# Surrogate-model predictions (not first-principles results)

ML-r²SCAN with HSE06 band edges predicts that ScNi2Ga/CdS(000-1) (remark: this method failed a lab check) has a Schottky barrier to the conduction band of 0.1 eV.
ML-r²SCAN with HSE06 band edges gives CaSi on AlGaN2(000-1) (remark: this method failed a lab check) a Schottky barrier to the conduction band of 2.1 eV.
ML-r²SCAN with HSE06 band edges predicts that LaGa2/GaN(000-1) (remark: this method failed a lab check) has a Schottky barrier to the conduction band of 1.0 eV.
ML-r²SCAN with HSE06 band edges gives LaS/O-terminated diamond(111) (remark: this method failed a lab check) a Schottky barrier to the conduction band of 4.0 eV.
ML-r²SCAN with HSE06 band edges predicts that Sc3In on InAlP2(001) (remark: this method failed a lab check) has a Schottky barrier to the conduction band of 0.8 eV.
ML-r²SCAN with HSE06 band edges gives WIr3 on c-BN(001) (remark: this method failed a lab check) a Schottky barrier to the conduction band of 3.5 eV.
ML-r²SCAN with HSE06 band edges gives La2Sn5/O-terminated diamond(100) (remark: this method failed a lab check) a Schottky barrier to the conduction band of 4.0 eV.
ML-r²SCAN with HSE06 band edges gives Ti3Pd5/diamond(100) (remark: this method failed a lab check) a Schottky barrier to the conduction band of 3.9 eV.
ML-r²SCAN with HSE06 band edges predicts that TiOs on 4H-SiC(0001) (remark: this method failed a lab check) has a Schottky barrier to the conduction band of 1.2 eV.
ML-r²SCAN with HSE06 band edges gives ZrTe3/ZnO(0001) (remark: this method failed a lab check) a Schottky barrier to the conduction band of -0.8 eV.
ML-r²SCAN with HSE06 band edges predicts that TiB2 on CdS(000-1) (remark: this method failed a lab check) has a Schottky barrier to the conduction band of 0.3 eV.
ML-r²SCAN with HSE06 band edges predicts that ZrNi/H-terminated diamond(111) (remark: this method failed a lab check) has a Schottky barrier to the conduction band of 4.1 eV.
ML-r²SCAN with HSE06 band edges predicts that NiB/diamond(100) (remark: this method failed a lab check) has a Schottky barrier to the conduction band of 4.5 eV.
ML-r²SCAN with HSE06 band edges gives HfNi2Si2/AlN(000-1) (remark: this method failed a lab check) a Schottky barrier to the conduction band of 2.1 eV.
ML-r²SCAN with HSE06 band edges gives RuAl/GaN(0001) (remark: this method failed a lab check) a Schottky barrier to the conduction band of 1.3 eV.
ML-r²SCAN with HSE06 band edges predicts that TaC/α-Ga2O3(0001) (remark: this method failed a lab check) has a Schottky barrier to the conduction band of 0.2 eV.
ML-r²SCAN with HSE06 band edges gives RuSb/Ge(110) (remark: this method failed a lab check) a Schottky barrier to the conduction band of 0.6 eV.
ML-r²SCAN with HSE06 band edges gives PdIn on In2AsP(110) (remark: this method failed a lab check) a Schottky barrier to the conduction band of 0.0 eV.
ML-r²SCAN with HSE06 band edges predicts that Be4B on ZnO(0001) (remark: this method failed a lab check) has a Schottky barrier to the conduction band of -0.9 eV.
ML-r²SCAN with HSE06 band edges predicts that GdB2/InGaAs2(110) (remark: this method failed a lab check; 4f levels left out) has a Schottky barrier to the conduction band of -0.1 eV.
ML-r²SCAN with HSE06 band edges gives CoSn2 on AlSb(110) (remark: this method failed a lab check) a Schottky barrier to the conduction band of 1.0 eV.
ML-r²SCAN with HSE06 band edges predicts that LaRh3/SiGe(110) (remark: this method failed a lab check) has a Schottky barrier to the conduction band of 0.8 eV.
ML-r²SCAN with HSE06 band edges predicts that Zr2Pd/InGaP2(110) (remark: this method failed a lab check) has a Schottky barrier to the conduction band of 0.8 eV.
ML-r²SCAN with HSE06 band edges gives HfPd3/CdS(0001) (remark: this method failed a lab check) a Schottky barrier to the conduction band of 0.1 eV.